Surrogate-model predictions for real and hypothetical materials (not calculations).

With ML-r²SCAN+rVV10, we obtain for YI3 (space group R-3) a distance to the next conduction band of 0.0 eV.